Compound; Space group; Method; Result
C18H10BF2N3; P-1; ML-r2SCAN+rVV10; hole mass parallel to the c-axis 2.5 m_e
Pb₂HfO(TeO₃)₂ClF; No. 4; ML-r²SCAN; predicted minimum direct band gap 3.6 eV
HfTi₂S₆; No. 162; ML-DD-r2SCANH with spin-orbit coupling; bandgap difference (lowest direct − fundamental, DD-r2SCANH) 0.44 eV
Na3Ba2NbN4; P32; ML-r2SCAN shifted to the HSE06 gap; direct optical absorption onset E_onset at 10 μm⁻¹ 3.6 eV